These calculated values have been blurred a little, so none is exact

4H-SiC (P63mc), B on C's site next to interstitial F / approximate HSE06 hybrid DFT / (+2/+1) double donor level above the valence band: 0.36 eV
polar orthorhombic HfO$_2$ (Pca2$_1$, no. 29), substitutional nitrogen on the oxygen site adjacent to substitutional silicon on the hafnium site (N$_{O}$–Si$_{Hf}$) / approximate HSE06 hybrid DFT (remark: some electrons of N_O–Si_Hf(-2) may be the host's own) / E$_b$ ((N$_{O}$-Si$_{Hf}$)$^{-2}$ formed from N$_{O}^{-1}$ + Si$_{Hf}^{-1}$, positive if bound): 0.03 eV
HfO$_4$Zr (Pc, no. 7), substitutional lanthanum on the zirconium site adjacent to substitutional magnesium on the hafnium site (La$_{Zr}$–Mg$_{Hf}$), compositionally ordered alloy / approximate HSE06 hybrid DFT (remark: the host may rearrange around La_Zr–Mg_Hf(+2); the host may rearrange around La_Zr–Mg_Hf(+1)) / (+2/+1) double donor level above the valence band: -0.05 eV